Output of a DFT surrogate for real and hypothetical materials (not calculations).

ML-r²SCAN run on intermetallic Pd4RhCu4 (space group I4/mmm) finished: spin polarization of the current = 30 %
ML-r²SCAN run on intermetallic V5Mo4Au (space group Pm) finished: spin polarization of the current = -5 %
ML-r²SCAN run on zirconium scandium vanadium germanide ZrSc3V4Ge4 (space group R3m) finished: spin polarization of the current = -5 %
ML-r²SCAN run on uranium cobalt germanide UCo6Ge6 (space group P6/mmm) finished: spin polarization of the current = -13 %
ML-r2SCAN+rVV10 run on MnNb2Se4 (space group P1) finished: spin polarization of the current = -5 %
ML-r²SCAN run on intermetallic Y3ReCr7 (space group Cmcm) finished: spin polarization of the current = 7 %
ML-r2SCAN+U run on CoCrTeO6 (space group P-31c) finished: spin polarization of the current = -96 %
ML-r²SCAN run on Ba5In9Cu6Ge10 (space group P2) finished: spin polarization of the current = 9 %
ML-r²SCAN run on intermetallic Fe4Pd3Co (space group Pmma) finished: spin polarization of the current = 68 %
ML-r²SCAN run on intermetallic AuCo6Zn6 (space group P-3) finished: spin polarization of the current = 82 %
ML-r²SCAN run on intermetallic Zr2Fe12Bi7 (space group Pmna) finished: spin polarization of the current = 46 %
ML-r²SCAN run on intermetallic Ti6CrNi4Rh (space group Cmmm) finished: spin polarization of the current = 0 %
ML-r²SCAN run on yttrium cobalt phosphide YCo2P2 (space group I4/mmm) finished: spin polarization of the current = 28 %
ML-r²SCAN run on terbium cobalt arsenide TbCo2As2 (space group I4/mmm) (remark: 4f moments left out) finished: spin polarization of the current = 32 %
ML-r²SCAN run on Ru2WReO8 (space group Pnn2) finished: spin polarization of the current = -8 %
ML-r²SCAN run on CrNi6Al6 (space group Immm) finished: spin polarization of the current = 1 %
ML-r²SCAN run on manganese niobium cobalt carbide Mn5Nb4Co5C10 (space group F-43m) finished: spin polarization of the current = 1 %
ML-r²SCAN run on Eu2NbZn2In4Sn4 (space group I4/mmm) finished: spin polarization of the current = -22 %
ML-r²SCAN run on TaRu2Si2 (space group I4/mmm) finished: spin polarization of the current = 6 %
ML-r²SCAN run on intermetallic Cu2ZnIn (space group P4/mmm) finished: spin polarization of the current = 26 %
ML-r²SCAN run on intermetallic MgCo6Zn6 (space group Immm) finished: spin polarization of the current = 73 %
ML-r²SCAN run on LaMnCoNiPt4 (space group P4/mmm) finished: spin polarization of the current = 36 %
ML-r²SCAN run on lanthanum iridium germanide La4IrGe (space group P21/m) finished: spin polarization of the current = 3 %
ML-r²SCAN run on Ti3V3Sb2 (space group P-1) finished: spin polarization of the current = 1 %